Estimates from a network trained on simulations for known or invented materials (not calculations).

tetragonal Zn12Al14O33 [I-4]; ML-r2SCAN shifted to the HSE06 gap; threshold energy for direct absorption of 1 per micrometer: 4.52 eV
triclinic Sb2TeTc2 [P-1], O_Sb, in the growth that favours it most; ML-r2SCAN+rVV10 with HSE06 band edges (remark: further charges may be stable); defect formation energy ΔH_D,q (q = +1, E_F = E_V): 2.67 eV
CuTe(001)/BAs(110) junction; ML-r2SCAN+rVV10; interface dipole (ID): -0.31 eV
orthorhombic Co2Si3 [Pnma]; ML-r2SCAN meta-GGA (remark: probably metallic, and in good metals electrons carry most of the heat); κ_L,min: 1.81 W/mK
orthorhombic ZnHf2S4 [Pmmm]; ML-r2SCAN meta-GGA; heat of formation with spin-orbit effects included: -1.47 eV/atom
Ca3SiP6Rh2O23 [Cc]; ML-r2SCAN shifted to the HSE06 gap; threshold energy for direct absorption of 1 per micrometer: 3.70 eV
BaSe(100)/BaAl2O4(0001) junction; ML-r2SCAN+rVV10; interface dipole (ID): -0.13 eV
triclinic C18H10Sb2N2O2 [P-1]; ML-r2SCAN+rVV10; elastic tensor component C66: 7.4 GPa